Estimates, from a fitted model

compound | ML-estimated band gap energy [eV]
NaSrF3: 10.41
Nd5Sr6O4S7 (Imma): 1.53
Cr0.98F3Sr0.02: 4.09
rhombohedral NaInSe0.7S1.3 (R-3m): 2.63
VMnHO4: 2.15
HgLa2O4: 3.28
ZnW0.7Mo0.3O4: 3.32
Ga2Y2Sr4Cl2O9: 4.80
SnPbLi2S4: 1.97
Fe5Cr4I6O26: 1.81
W6FeNa9O24: 2.74
WBi2I2O11: 3.14
TlCl0.75I0.25: 2.94
tetragonal CoAuBr4 (P-42c): 2.08
CuRb3Se12Ta2: 1.36
triclinic Fe7Sb10S18Cl8 (P-1): 1.26
Si0.2Te0.2Pb0.8Se0.8: 0.69
HNO3: 4.77
LiNb0.9Ta0.1GeO5: 4.03
cubic HfTe2O8 (P213): 3.42
CuHgSF: 2.08
Ba2As1.5Sb0.5S5: 1.97
Mo0.15W0.85O2: 1.01
Sc4NiS7: 1.27
orthorhombic LuLa3S6 (Pnnm): 2.09
K2Pd0.25Pt0.75Cl4: 1.83
Cu5Sb2Se6O6: 1.35
Ga3RbSe5: 2.63
orthorhombic TlSrIO4 (Pnma): 3.48
molybdenum(VI) sulfide: 1.55
BaTb2CrO6: 2.09
CaErPO: 2.12